Estimated by a model fitted to DFT

* 4H-SiC, B_Si–In_C complex: ML-HSE06 association energy for neutral defects (energy cost of separating the pair) 2.98 eV